Estimates for ideal, clean interfaces

1. Sr₂Nb₅O₉(001) covered by CaTi₂O₄(001): estimated r2SCAN+rVV10 interfacial work of separation 1.6 J/m²
2. InGaP₂(112) [zincblende (110)] covered by PbTe(110): estimated r2SCAN+rVV10 interfacial work of separation 0.5 J/m²
3. Pm-3m YPt3(110) on P-3m1 CaMg2Sb2(0001): estimated r2SCAN+rVV10 (remark: this method failed a lab check: work of separation) interfacial work of separation 2.9 J/m²
4. MnPt(001) covered by Pd₁₃Te₃(100): estimated r2SCAN+rVV10 interfacial work of separation 3.6 J/m²
5. BaSe(100) covered by Na₄OI₂(001): estimated r2SCAN+rVV10 interfacial work of separation 0.5 J/m²
6. P-6m2 MoC(10-10) on I4/mmm Gd2BiO2(101): estimated r2SCAN+rVV10 interfacial work of separation 1.9 J/m²
7. bcc W(111) covered by Pd₄S(100): estimated r2SCAN+rVV10 interfacial work of separation 4.7 J/m²
8. TiAl₃(112) covered by YZn(110): estimated r2SCAN+rVV10 interfacial work of separation 2.6 J/m²
9. ZrCoBi(110) covered by Co₂FeAl(100): estimated r2SCAN+rVV10 (remark: this method failed a lab check: work of separation) interfacial work of separation 3.1 J/m²
10. RuSb₂(110) covered by TiB(001): estimated r2SCAN+rVV10 (remark: this method failed a lab check: work of separation) interfacial work of separation 2.4 J/m²
11. MgAl₂O₄(111) covered by BaCu₂O₂(100): estimated r2SCAN+rVV10 interfacial work of separation 2.7 J/m²
12. Ti(0001) on V-ended V2AlC(0001) (211 MAX structure): estimated r2SCAN+rVV10 (remark: this method has passed no lab check, and failed one on pairs that react) interfacial work of separation 5 J/m²
13. Im-3m Ta(100) on I-4 BAsO4(100): estimated r2SCAN+rVV10 (remark: this method failed a lab check: work of separation) interfacial work of separation 3.5 J/m²
14. BaSiO₃(001) covered by PtF₄(100): estimated r2SCAN+rVV10 interfacial work of separation 0.9 J/m²
15. BeO(0001)A covered by Nb₂AlC(0001): estimated r2SCAN+rVV10 (remark: this method failed a lab check: work of separation) interfacial work of separation 3 J/m²
16. Sr₃V₂O₈(0001) covered by PaAs(100): estimated r2SCAN+rVV10 (remark: this method failed a lab check: work of separation) interfacial work of separation 0.9 J/m²
17. Ba₂PbO₄(001) covered by BaAg₅(101̄0): estimated r2SCAN+rVV10 (remark: this method failed a lab check: work of separation) interfacial work of separation 1.1 J/m²
18. CrO₂(110) covered by ZrGe(001): estimated r2SCAN+rVV10 interfacial work of separation 2.4 J/m²
19. Mo₃B₂(110) covered by CuS(0001): estimated r2SCAN+rVV10 interfacial work of separation 3.9 J/m²
20. ZrMo₂(111) covered by ScPt₃(111): estimated r2SCAN+rVV10 interfacial work of separation 5 J/m²
21. TaIr₃(111) covered by CoSi₂(110): estimated r2SCAN+rVV10 interfacial work of separation 4.6 J/m²
22. NaRhO₂(101̄4) covered by δ-NbN(100): estimated r2SCAN+rVV10 (remark: this method failed a lab check: work of separation) interfacial work of separation 2.7 J/m²
23. TiO(001) covered by SrPd₂(111): estimated r2SCAN+rVV10 interfacial work of separation 1.8 J/m²
24. GeS(100) covered by Y₄C₅(110): estimated r2SCAN+rVV10 (remark: this method failed a lab check: work of separation) interfacial work of separation 1.3 J/m²